Estimates, from a fitted model

Re: ML-estimated average atomic volume of CaReAsHO5
It's 12.69 Å³ per atom.

Re: ML-estimated average atomic volume of K5Eu3TcF15
It's 16.38 Å³ per atom.

Re: ML-estimated average atomic volume of Cs2Ag2P2S5
It's 27.5 Å³ per atom.

Re: ML-estimated average atomic volume of CaV2Ni3Cl2O8
It's 13.73 Å³ per atom.